A fitted model's guesses for possibly hypothetical materials (not simulated directly)

formula & theory & specific mass [g/cm3] \\
\hline
amorphous (SiO2)0.667(Al2O3)0.26(Ta2O5)0.073 & an ML model of a learned potential & 2.99 \\